Surrogate-model predictions

alpha-Al2O3 (R-3c), La on Al's site next to interstitial F by ML-estimated HSE06 => pair binding energy (La_Al(+1) + F_i(+1) → La_Al–F_i(+2)) 0.76 eV
zinc-blende CdTe, Na on the Cd sublattice and a single P atom replacing Te side by side by ML-predicted HSE06 => fixed-charge binding energy (q = 0) 0.8 eV
zircon, ZrSiO4, aluminum on the zirconium site next to substitutional lithium on the zirconium sublattice by ML-HSE06 => binding energy (positive if they attract) (Al_Zr(-1) + Li_Zr(0) → Al_Zr–Li_Zr(-1)) 0.94 eV
alpha-SnO (P4/nmm), N occupying one O site with substitutional Mg on the Sn site as its nearest neighbour by ML-HSE06 => binding energy (attraction positive) for Mg_Sn(0) + N_O(-1) → Mg_Sn–N_O(-1) 0.11 eV
C (Fd-3m), In on C's site next to interstitial H by ML-HSE06 => binding energy in the neutral charge state 3.16 eV
zinc-blende GaAs, Ni interstitial immediately neighbouring the As monovacancy by ML-estimated HSE06 => binding energy (positive if they attract) (Fermi level at the valence band's top) 0.54 eV
wurtzite GaN, C_Ga-Hf_Ga pair by ML-HSE06 => stabilization energy of the pair in C_Ga(+1) + Hf_Ga(+1) + e⁻ → C_Ga–Hf_Ga(+1) 0.55 eV
β-Si3N4, V_N-Fe_i pair by surrogate HSE06 => association energy for v_N(0) + Fe_i(+1) → v_N–Fe_i(+1) 2.16 eV
SiGe, ordered as zinc blende (the real alloy is random), C_Si-K_i complex by ML-HSE06 => binding energy (attraction positive) for C_Si(0) + K_i(+1) → C_Si–K_i(+1) 0.03 eV
diamond-cubic Ge (Fd-3m), Te atom occupying a Ge site beside a Bi atom occupying a Ge site by surrogate HSE06 => equilibrium binding energy at the conduction band's bottom 0.33 eV
α-quartz SiO2, single Na interstitial next to the Li-on-Si substitution by estimated HSE06 => binding energy (positive if they attract) (Li_Si(-3) + Na_i(+1) → Li_Si–Na_i(-2)) 3.53 eV
bromellite (BeO), F on O's site next to S on O's site by surrogate HSE06 => binding energy (positive if they attract) (F_O(+1) + S_O(0) → F_O–S_O(+1)) 0.23 eV
HfSiO4 (I41/amd), In_Si-V_Hf pair by surrogate HSE06 => pair binding energy at total charge +1 1.96 eV
wurtzite AlN, B_Al-N_Al pair by surrogate HSE06 => binding energy (positive if they attract) (B_Al(0) + N_Al(-3) → B_Al–N_Al(-3)) 0.84 eV
HfZrO4 (Pc), S substituting for O next to interstitial Fe, an ordered alloy by ML-HSE06 => charge-conserving binding energy for S_O(0) + Fe_i(-2) → S_O–Fe_i(-2) 0.65 eV
bixbyite In2O3 (Ia-3), nearest-neighbour configuration of one K atom in an interstitial position and Ge on the In sublattice by ML-HSE06 => neutral complex dissociation energy -0.14 eV